(110) Cu7Ir2Nb3VS18 surface (C2/m) by ML-r2SCAN meta-GGA -> surface energy σ 0.4 J/m²
(112) NdSiSb2 surface (P4/nmm) by ML-r2SCAN meta-GGA -> surface energy σ 0.6 J/m²